Machine-learning estimates, not calculations

Hf$_2$S(0001) on top of BaSnO$_3$(110) | surrogate r2SCAN+rVV10 (remark: this method failed a lab check: work of separation) | work of separation: 4.49 J/m²
HfRu(100) on top of MnSb(10-10) | surrogate r2SCAN+rVV10 | work of separation: 2.93 J/m²
FeB(110) on top of CsICl$_2$(01-12) | surrogate r2SCAN+rVV10 (remark: this method failed a lab check: work of separation) | work of separation: 0.9 J/m²
Pd$_2$Si(11-21) on top of monoclinic MoO$_2$(10-1) | surrogate r2SCAN+rVV10 | work of separation: 1.6 J/m²
TiIr$_3$(100) on top of FePt(001) | surrogate r2SCAN+rVV10 | work of separation: 6.81 J/m²
Cs$_2$GeF$_6$(110) on top of In$_4$Te$_3$(010) | surrogate r2SCAN+rVV10 | work of separation: 0.19 J/m²
CaZnF$_4$(001) on top of SeO$_2$(100) | surrogate r2SCAN+rVV10 | work of separation: 0.5 J/m²
cubic ZnS(100) on top of SrN$_2$O$_6$(100) | surrogate r2SCAN+rVV10 | work of separation: 0.32 J/m²
C2/m Ta2Te3(20-1) on I-42d ZnGeP2(100) | surrogate r2SCAN+rVV10 (remark: this method failed a lab check: work of separation) | work of separation: 0.31 J/m²
Pm-3m CoGa(110) on R-3m KPrTe2(10-14) | surrogate r2SCAN+rVV10 (remark: this method failed a lab check: work of separation) | work of separation: 0.9 J/m²
bcc W(110) on top of NdMg$_2$(110) | surrogate r2SCAN+rVV10 | work of separation: 3.08 J/m²
PrH$_2$(111) on top of RbLuSe$_2$(0001) | surrogate r2SCAN+rVV10 (remark: this method failed a lab check: work of separation) | work of separation: 0.2 J/m²